The numbers that follow are not calculations or measurements: all are machine-learned estimates of what the specified method would give. Some random noise has been added.

In estimated HSE06 hybrid DFT, the incremental interstitial binding energy associated with the B interstitial bound to a cluster of one Ga substituted next to a vacancy in diamond cubic Si (remark: all defects neutral) is 6.6 eV.
Entry for silicon-I containing the C_i defect attached to the BV complex: estimated HSE06 hybrid DFT interstitial trapping energy (energy before capture minus energy after, neutral charge states throughout) = 5.34 eV.
In this work, the vacancy-dopant cluster binding energy (amount by which the neutral cluster lies below all its isolated neutral parts) for a dopant-vacancy complex of composition N3SeV in diamond-cubic Ge (Fd-3m, no. 227) at the estimated HSE06 hybrid DFT level is 7.6 eV.
With the estimated HSE06 hybrid DFT functional, the neutral-interstitial binding energy for Ta at an interstitial site held at the CV cluster in α-Ge works out to 4.82 eV.
Estimated HSE06 hybrid DFT | a pair made of vanadium at an interstitial site and ruthenium at an interstitial site in diamond-cubic germanium (Fd3̄m, cubic) | binding energy of the complex for neutral defects (isolated defects minus complex) | 1.30 eV
With estimated HSE06 hybrid DFT, the binding energy E$_b$ (neutral defects, positive = bound) for F on Ge's site next to interstitial B in zinc-blende SiGe (F-43m, an ordered alloy) is 4.0 eV.
Q: What is the estimated HSE06 hybrid DFT binding energy of the complex (positive means attraction) for neutral pair from neutral constituents for Be on Si's site next to interstitial Pd in diamond cubic Si (Fd-3m)? A: 2.38 eV.
With estimated HSE06 hybrid DFT, the incremental interstitial binding energy for one vanadium atom in an interstitial position held at a complex of one vacancy and two Ga on adjoining lattice sites in diamond-cubic germanium (Fd-3m, cubic) (remark: all defects neutral) is 3.0 eV.
Result for Be on Ge's site next to Co on Si's site in zinc-blende SiGe (F-43m, an ordered alloy), estimated HSE06 hybrid DFT level, binding energy (positive if they attract) (between neutral defects): about 0.54 eV.
Based on estimated HSE06 hybrid DFT, the trap binding energy (last interstitial only, all species neutral, positive if trapped) for the complex formed when the Cu_i defect joins a vacancy with three Te on neighbouring lattice sites in silicon-I is estimated at 1.99 eV.
